Surrogate-model predictions for materials that may not exist (not first-principles results)

C6H14F6N2Pd (R-3m) by ML-r²SCAN+rVV10 → distance to the next conduction band 0.0 eV
CsAuC2 (P42/mmc) by ML-DFT-r2SCAN → distance to the next conduction band 0.2 eV
InAlS2 (C2/c) by ML-r²SCAN+rVV10 → distance to the next conduction band 0.9 eV
BaSrAgInP2H2 (Pmna) by ML-DFT-r2SCAN → distance to the next conduction band 0.0 eV
KRb2SrMgCl7 (P1) by ML-DFT-r2SCAN → distance to the next conduction band 1.2 eV
TaNb2VO10 (Pccn) by ML-DFT-r2SCAN → distance to the next conduction band 0.0 eV
K2TcBr4Cl2 (C2/m) by ML-r²SCAN+rVV10 → distance to the next conduction band 0.2 eV
LiMgPO4 (Pna21) by ML-DFT-r2SCAN → distance to the next conduction band 1.3 eV
NiV2O6 (P21/c) by ML-DFT-r2SCAN → distance to the next conduction band 0.0 eV
BaLiNbS4 (P21/m) by ML-r²SCAN+rVV10 → distance to the next conduction band 0.2 eV
C6H6ZnN8O4 (C2/c) by ML-r²SCAN+rVV10 → distance to the next conduction band 0.0 eV
Sr5Zn2As3H4F (P63/mmc) by ML-r²SCAN+rVV10 → distance to the next conduction band 0.0 eV
Mg4TeO2S (I-42m) by ML-r²SCAN+rVV10 → distance to the next conduction band 1.8 eV
TbScSb2Se6 (Pmmm) by ML-DFT-r2SCAN → distance to the next conduction band 0.1 eV
CaInAlSe4 (Cmcm) by ML-DFT-r2SCAN → distance to the next conduction band 1.0 eV
MgHgAs4 (F222) by ML-r²SCAN+rVV10 → distance to the next conduction band 0.6 eV
K2RaTa2O7 (I4/mmm) by ML-DFT-r2SCAN → distance to the next conduction band 0.0 eV
Lu3(SeO3)4F (P63mc) by ML-DFT-r2SCAN → distance to the next conduction band 0.0 eV
Ga2H4C7N4O (P-3m1) by ML-r²SCAN+rVV10 → distance to the next conduction band 0.1 eV
Sr2CaBi2 (P-3m1) by ML-r²SCAN+rVV10 → distance to the next conduction band 0.9 eV
cubic K2Ca2(SO4)3 by ML-DFT-r2SCAN → distance to the next conduction band 0.9 eV
MgLu2O4 (P4122) by ML-DFT-r2SCAN → distance to the next conduction band 0.9 eV
RbMgAuSe2 (Cmme) by ML-r²SCAN+rVV10 → distance to the next conduction band 0.2 eV
FrZn4P3 (C2) by ML-DFT-r2SCAN → distance to the next conduction band 0.9 eV
CsTmS2 (R-3m) by ML-r²SCAN+rVV10 → distance to the next conduction band 2.3 eV
BiB2Se4 (P4/nnc) by ML-r²SCAN+rVV10 → distance to the next conduction band 0.0 eV
Si6H18Cl2N2O2Zn (P21) by ML-r²SCAN+rVV10 → distance to the next conduction band 0.1 eV
K2CaSnSe4 (Pbcn) by ML-r²SCAN+rVV10 → distance to the next conduction band 0.1 eV
InRhO3 (Cmc21) by ML-r²SCAN+rVV10 → distance to the next conduction band 0.2 eV
C20H12Br2N2 (P-1) by ML-r²SCAN+rVV10 → distance to the next conduction band 0.1 eV
Cs2RbTlF4 (Immm) by ML-DFT-r2SCAN → distance to the next conduction band 0.5 eV
C15H12F2O2 (P-1) by ML-r²SCAN+rVV10 → distance to the next conduction band 0.1 eV